{"formula": "melt-quenched amorphous Si0.82B0.18O0.362N1.032", "xc": "ML-r²SCAN with HSE06's shift", "remark": "a learned potential made the glass; this method failed a lab check", "estimated optical band gap (Tauc) [eV]": 4.64}